ZrCeBa3Te2S6 [P-42m, tetragonal] was studied in ML-r2SCAN, where its zero-point energy (ZPE) equals 27.2 meV/atom.

NpMn2Cd2Cu4S9 [Cmmm] was studied in ML-r2SCAN, where its zero-point energy (ZPE) equals 32.8 meV/atom.

Within ML-r2SCAN, SbLaO4 [I41/a, tetragonal] is found to have a zero-point energy (ZPE) of 62.2 meV/atom.

Within ML-r2SCAN, Al2Sr3N4 [F-43m, cubic] is found to have a zero-point energy (ZPE) of 63.0 meV/atom.

Within ML-r2SCAN, gadolinium pyrogermanate (Gd2Ge2O7) [Fd-3m, cubic] is found to have a zero-point energy (ZPE) of 68.8 meV/atom.

Zn2Si2As3P [C2, monoclinic] was studied in ML-r2SCAN, where its zero-point energy (ZPE) equals 43.3 meV/atom.

Within ML-r2SCAN, CaPdSe2O6 [R-3, rhombohedral] is found to have a zero-point energy (ZPE) of 63.7 meV/atom.

yttrium tantalate (YTaO4) [I41/amd, tetragonal] was studied in ML-r2SCAN, where its zero-point energy (ZPE) equals 66.7 meV/atom.

Ca2S2O7 [Cm, monoclinic] was studied in ML-r2SCAN, where its zero-point energy (ZPE) equals 84 meV/atom.

Ba4Te3Se [Cmmm, orthorhombic] was studied in ML-r2SCAN+rVV10, where its zero-point energy (ZPE) equals 15.5 meV/atom.

Within ML-r2SCAN, La6Zn2Sb7Mo7Ru8 [P-3m1] is found to have a zero-point energy (ZPE) of 27.0 meV/atom.

CuCaF5 [C2/c, monoclinic] was studied in ML-r2SCAN, where its zero-point energy (ZPE) equals 51.6 meV/atom.

Within ML-r2SCAN, CaAg2F8 [I422] is found to have a zero-point energy (ZPE) of 50.3 meV/atom.

Bi4Ni3In3O18 [P4/mbm, tetragonal] was studied in ML-r2SCAN+U, where its zero-point energy (ZPE) equals 61.0 meV/atom.

NbCoCa2O6 [Fm-3m, cubic] was studied in ML-r2SCAN+U, where its zero-point energy (ZPE) equals 67.7 meV/atom.

Within ML-r2SCAN, copper cadmium germanium selenide (Cu2CdGeSe4) [I-42m, tetragonal] is found to have a zero-point energy (ZPE) of 26.5 meV/atom.